# Properties predicted by machine learning (not calculations)

amorphous Sn54Ga24Sb22 oxide by ML-r2SCAN+rVV10 (remark: a learned potential made the glass) → Young's modulus 123 GPa
melt-quenched amorphous As0.34Te0.55Se0.11 by ML-r2SCAN+rVV10 (remark: a learned potential made the glass) → Young's modulus 18.5 GPa